Compound	Space group	Case	Functional	Result
Ca4CoNbO8	Cmmm, no. 65	temp. 300 K	ML-r2SCAN+U	lattice thermal diffusivity 1.8 mm²/s
PoGaSe4	P6_3/mmc, no. 194	-	ML-r²SCAN	Fermi-level density of states 0.46 per eV per atom
Li5TcO6	C2/m, no. 12	-	ML-r²SCAN	predicted slope of the minimum direct gap vs. ln(V/V_0) -0.2 eV
MnHf2Ge3	Pnma, no. 62	-	ML-r²SCAN	Fermi-level density of states 0.39 per eV per atom